Estimates for ideal, clean interfaces

{"compound": "Ge(100)/orthorhombic SrZrO3(001) interface", "method": "estimated r²SCAN+rVV10", "work per unit area to separate the interface into two free surfaces [J/m2]": 1.2}
{"compound": "Pb(110)/Ca2Ge(100) interface", "method": "estimated r²SCAN+rVV10", "remark": "this method failed a lab check: work of separation", "work per unit area to separate the interface into two free surfaces [J/m2]": 1.2}
{"compound": "ZrRu(100)/Ba3GeO(010) interface", "method": "estimated r²SCAN+rVV10", "remark": "this method failed a lab check: work of separation", "work per unit area to separate the interface into two free surfaces [J/m2]": 1.7}
{"compound": "Fd-3m YIr2(111) on I4/mmm Pt2Si(101)", "method": "estimated r²SCAN+rVV10", "work per unit area to separate the interface into two free surfaces [J/m2]": 3.2}
{"compound": "Al(001) bonded to YB6(111)", "method": "estimated r²SCAN+rVV10", "remark": "this method has passed no lab check, and failed one on pairs that react", "reversible work per unit area to separate the interface into two free surfaces [J/m2]": 1.6}
{"compound": "Ni2Ge(100)/Nb3S4(10-10) interface", "method": "estimated r²SCAN+rVV10", "work per unit area to separate the interface into two free surfaces [J/m2]": 1.9}
{"compound": "Pd(110)/WSe2(0001) interface", "method": "estimated r²SCAN+rVV10", "remark": "this method failed a lab check: work of separation", "work per unit area to separate the interface into two free surfaces [J/m2]": 1.4}
{"compound": "Cs(110)/Th(100) interface", "method": "estimated r²SCAN+rVV10", "work per unit area to separate the interface into two free surfaces [J/m2]": 0.5}
{"compound": "Al(111)/GaF3(0001) interface", "method": "estimated r²SCAN+rVV10", "remark": "this method failed a lab check: work of separation", "work per unit area to separate the interface into two free surfaces [J/m2]": 2}
{"compound": "Y2C(0001)/Sb(0001) interface", "method": "estimated r²SCAN+rVV10", "work per unit area to separate the interface into two free surfaces [J/m2]": 1.7}
{"compound": "I4/mcm Mo5Ge3(110) on Pm-3m NbO(110)", "method": "estimated r²SCAN+rVV10", "work per unit area to separate the interface into two free surfaces [J/m2]": 2.3}
{"compound": "PdCoO2(0001)/SrAg5(0001) interface", "method": "estimated r²SCAN+rVV10", "work per unit area to separate the interface into two free surfaces [J/m2]": 3.5}